{"compound": "GeMn2Bi4", "space_group": "Fd-3m", "method": "ML-r2SCAN", "bulk modulus −V(∂P/∂V) [GPa]": 47}